Learned estimates of DFT results (not first-principles results)

We ran ML-r2SCAN+rVV10 on the RuAl(110)–TiC(001) (rock salt type) interface (remark: this method failed a lab check) and found that its ideal work of separation (W<sub>sep</sub>) is 3.29 J/m^2.
When the Al<sub>3</sub>Sc(111)–SnO2-terminated BaSnO<sub>3</sub>(001) (cubic perovskite type) interface is calculated with ML-r2SCAN+rVV10 (remark: this method failed a lab check), the ideal work of separation (W<sub>sep</sub>) is 2.12 J/m^2.